ML-r2SCAN+rVV10 gives Ga (010) on B₂O₃ (011̄1) (trigonal boria type) (remark: this method failed a lab check) a work of separation of 0.19 J/m².
ML-r2SCAN+rVV10 predicts that Ta (110) on Pb-terminated PbTiO₃ (100) (tetragonal perovskite type) (remark: this method failed a lab check) has a work of separation of 1.48 J/m².
ML-r2SCAN+rVV10 predicts that Ag (001) on MoB₂ (011̄2) (rhombohedral MoB₂ type) (remark: this method failed a lab check) has a work of separation of 2.44 J/m².
ML-r2SCAN+rVV10 gives Sn (100) on KCl (110) (rock salt type) (remark: this method failed a lab check) a work of separation of 0.26 J/m².
ML-r2SCAN+rVV10 gives Ni (111) on W₂C (111) (ζ-Fe2N type) (remark: this method failed a lab check) a work of separation of 3.96 J/m².
ML-r2SCAN+rVV10 gives Pt (001) on LiCl (001) (rock salt type) (remark: this method failed a lab check) a work of separation of 0.57 J/m².
ML-r2SCAN+rVV10 predicts that W(110) on CaZrO3(001) (orthorhombic perovskite structure) (remark: this method failed a lab check) has a work of separation of 2.03 J/m².
ML-r2SCAN+rVV10 gives Hf (0001) on SiC (110) (zinc blende structure) (remark: this method failed a lab check) a work of separation of 4.19 J/m².